Machine-learning estimates for known or invented materials.

ordered ZnGe$_{0.5}$Sn$_{0.5}$P$_{2}$ (I-4, tetragonal), neutral phosphorus vacancy (V$_{P}$), P-rich by ML-r2SCAN → E$_{f}$ 2.10 eV
Mg$_{5}$Pt$_{2}$Ag (Pbam, orthorhombic), neutral platinum vacancy (V$_{Pt}$), Pt-rich by ML-r2SCAN → E$_{f}$ 2.13 eV